Surrogate-model predictions

BiGaO$_3$(100) covered by Ni$_2$Si(100)
functional: estimated r2SCAN+rVV10
remark: this method failed a lab check: work of separation
work of separation: 1.75 J/m²